Machine-learning estimates, not calculations

At the ML-DFT-HSE06 level, Lu hopping between interstitial positions in indium phosphide (F-43m, #216) (zinc-blende, triply positive) shows a migration barrier of 1.66 eV.